Crystal & Space group & Theory & Plasma energy ħω_p [eV] \\
\hline
trigonal LaIn$_2$Ge$_2$ (lanthanum indium germanide) & P$\bar{3}$m1 & ML-r2SCAN meta-GGA & 4.30 \\
cubic intermetallic Th$_3$CoCd$_3$ & Fd$\bar{3}$m & ML-r2SCAN meta-GGA & 2.28 \\